Learned estimates of DFT results for materials that may not exist

Within ML-HSE06 with spin–orbit coupling, the In$_{0.5625}$Al$_{0.3125}$Ga$_{0.125}$As–Ga$_{0.1875}$Al$_{0.8125}$Sb heterointerface on a (001) In$_{0.25}$Ga$_{0.75}$As substrate (remark: this method failed a lab check) is found to have a barrier height for holes going from the first layer to the second layer of -0.8 eV. Within ML-HSE06 with spin–orbit coupling, the In$_{0.25}$Al$_{0.25}$Ga$_{0.5}$As–AlP heterointerface on a (110) InP substrate (remark: this method failed a lab check) is found to have a barrier height for holes going from the first layer to the second layer of 0.6 eV. Within ML-HSE06 with spin–orbit coupling, the In$_{0.1875}$Al$_{0.375}$Ga$_{0.4375}$Sb–InAs$_{0.25}$P$_{0.375}$Sb$_{0.375}$ heterointerface on a (001) InP substrate (remark: this method failed a lab check) is found to have a barrier height for holes going from the first layer to the second layer of 0.3 eV. Within ML-HSE06 with spin–orbit coupling, In0.375Ga0.625As/In0.0625Al0.5625Ga0.375As0.375Sb0.625 on InP(001) (remark: this method failed a lab check) is found to have a barrier height for holes going from the first layer to the second layer of -0.3 eV. Within ML-HSE06 with spin–orbit coupling, the Si$_{0.625}$Ge$_{0.25}$Sn$_{0.125}$–Sn$_{0.09375}$Si$_{0.90625}$ heterointerface on a (110) Ge substrate (remark: this method failed a lab check) is found to have a barrier height for holes going from the first layer to the second layer of 0.1 eV. the In$_{0.5}$Al$_{0.5}$As$_{0.4375}$P$_{0.5625}$–In$_{0.875}$Ga$_{0.125}$As$_{0.625}$P$_{0.375}$ heterointerface on a (001) InP substrate was studied in ML-HSE06 with spin–orbit coupling (remark: this method failed a lab check), where its barrier height for holes going from the first layer to the second layer equals -0.3 eV. the Mg$_{0.8125}$Cd$_{0.1875}$Te–CdTe heterointerface on a (110) CdTe substrate was studied in ML-HSE06 with spin–orbit coupling (remark: this method failed a lab check), where its barrier height for holes going from the first layer to the second layer equals -0.5 eV. Within ML-HSE06 with spin–orbit coupling, the Ga$_{0.625}$In$_{0.375}$As–Ga$_{0.4375}$Al$_{0.5625}$As heterointerface on a (001) In$_{0.125}$Ga$_{0.875}$As substrate (remark: this method failed a lab check) is found to have a barrier height for holes going from the first layer to the second layer of 0.4 eV. InP0.4375Sb0.5625/In0.125Al0.875Sb on In0.1875Ga0.8125Sb(001) was studied in ML-HSE06 with spin–orbit coupling (remark: this method failed a lab check), where its barrier height for holes going from the first layer to the second layer equals 0.1 eV. Within ML-HSE06 with spin–orbit coupling, the GaAs–In$_{0.375}$Al$_{0.5}$Ga$_{0.125}$As$_{0.9375}$P$_{0.0625}$ heterointerface on a (001) InP substrate (remark: this method failed a lab check) is found to have a barrier height for holes going from the first layer to the second layer of 0.4 eV. the InP$_{0.4375}$As$_{0.5625}$–In$_{0.875}$Al$_{0.125}$As$_{0.375}$P$_{0.625}$ heterointerface on a (110) GaSb substrate was studied in ML-HSE06 with spin–orbit coupling (remark: this method failed a lab check), where its barrier height for holes going from the first layer to the second layer equals 0.1 eV. the Sn$_{0.125}$Ge$_{0.875}$–Si$_{0.6875}$Ge$_{0.1875}$Sn$_{0.125}$ heterointerface on a (001) Ge substrate was studied in ML-HSE06 with spin–orbit coupling (remark: this method failed a lab check), where its barrier height for holes going from the first layer to the second layer equals 0.6 eV.